Machine-learning estimates, not calculations

{"compound": "θ-Al2O3", "space_group": "C2/m", "system": "S on O's site next to Sc on Al's site", "method": "ML-predicted hybrid DFT (HSE06)", "pair binding energy ((S_O-Sc_Al)^{0} from S_O^{0} + Sc_Al^{0}, positive = bound) [eV]": -0.01}
{"compound": "Si", "system": "Cu–Bi complex (Cu_i–Bi_Si)", "method": "surrogate hybrid DFT (HSE06)", "pair binding energy ((Bi_Si-Cu_i)^{1+} from Bi_Si^{1+} + Cu_i^{0}, positive = bound) [eV]": 0.02}
{"compound": "hexagonal La2O3", "system": "Fe–Ni complex (Fe_i–Ni_La)", "method": "estimated hybrid DFT (HSE06)", "pair binding energy ((Ni_La-Fe_i)^{0} from Ni_La^{1-} + Fe_i^{1+}, positive = bound) [eV]": 0.93}
{"compound": "α-quartz SiO2", "system": "Li–C complex (Li_i–C_O)", "method": "estimated hybrid DFT (HSE06)", "pair binding energy ((C_O-Li_i)^{3+} from C_O^{2+} + Li_i^{1+}, positive = bound) [eV]": -1.64}
{"compound": "GaN", "system": "F–As complex (F_i–As_N)", "method": "ML-estimated hybrid DFT (HSE06)", "pair binding energy ((As_N-F_i)^{2+} from As_N^{1+} + F_i^{1+}, positive = bound) [eV]": 1.42}
{"compound": "AlN", "system": "Y–As complex (Y_Al–As_Al)", "method": "estimated hybrid DFT (HSE06)", "pair binding energy ((As_Al-Y_Al)^{2+} from As_Al^{2+} + Y_Al^{0}, positive = bound) [eV]": 0.19}
{"compound": "ferroelectric orthorhombic HfO2", "system": "Ni–Cu complex (Ni_i–Cu_i)", "method": "ML-predicted hybrid DFT (HSE06)", "pair binding energy ((Cu_i-Ni_i)^{3-} from Cu_i^{1-} + Ni_i^{2-}, positive = bound) [eV]": 0.63}
{"compound": "4H-SiC", "space_group": "P6_3mc", "system": "Sn–O complex (Sn_Si–O_Si)", "method": "surrogate hybrid DFT (HSE06)", "pair binding energy (Fermi energy at mid-gap, positive = bound) [eV]": 0.55}
{"compound": "InGaZnO4", "space_group": "P2/m", "system": "Ta–Na complex (Ta_Ga–Na_Zn), alloy in an ordered configuration", "method": "ML-estimated hybrid DFT (HSE06)", "pair binding energy (neutral pair from neutral constituents, positive = bound) [eV]": 3.4}
{"compound": "GaAs", "system": "Mg–Ga complex (Mg_Ga–Ga_As)", "method": "ML-estimated hybrid DFT (HSE06)", "pair binding energy (neutral pair from neutral constituents, positive = bound) [eV]": 0.9}
{"compound": "m-ZrO2", "system": "W–Si complex (W_Zr–Si_Zr)", "method": "ML-hybrid DFT (HSE06)", "pair binding energy ((Si_Zr-W_Zr)^{1+} from Si_Zr^{0} + W_Zr^{1+}, positive = bound) [eV]": 0.35}
{"compound": "beta-Ga2O3", "space_group": "C2/m", "system": "Mo–Mg complex (Mo_Ga–Mg_Ga)", "method": "ML-estimated hybrid DFT (HSE06)", "pair binding energy ((Mg_Ga-Mo_Ga)^{1-} from Mg_Ga^{1-} + Mo_Ga^{0}, positive = bound) [eV]": 0.02}
{"compound": "β-Si3N4", "system": "S–C complex (S_N–C_N)", "method": "surrogate hybrid DFT (HSE06)", "pair binding energy ((C_N-S_N)^{2+} from C_N^{1+} + S_N^{1+}, positive = bound) [eV]": -0.28}
{"compound": "hafnon (HfSiO4)", "system": "interstitial vanadium atom complexed with an In-for-Hf substitution", "method": "ML-estimated hybrid DFT (HSE06)", "pair binding energy ((In_Hf-vanadium_i)^{2+} from In_Hf^{1-} + vanadium_i^{3+}, positive = bound) [eV]": 1.76}
{"compound": "BN", "space_group": "F-43m", "system": "F–Sn complex (F_i–Sn_B)", "method": "ML-estimated hybrid DFT (HSE06)", "pair binding energy (Fermi energy at the conduction band edge, positive = bound) [eV]": 0.66}
{"compound": "ZnSe", "system": "Zr–Sc complex (Zr_Zn–Sc_Zn)", "method": "surrogate hybrid DFT (HSE06)", "pair binding energy (Fermi energy at the conduction band edge, positive = bound) [eV]": 0.2}